Estimated by a model fitted to DFT

At the ML-estimated r²SCAN+rVV10 level, the Ga₃PO₇(112̄0)/BaS₃(001) interface shows a work of separation of 0.94 J/m².
According to ML-estimated r²SCAN+rVV10, the Ir(110)/TmNiSb(110) interface (remark: this method failed a lab check: work of separation) has a work of separation of 3.71 J/m².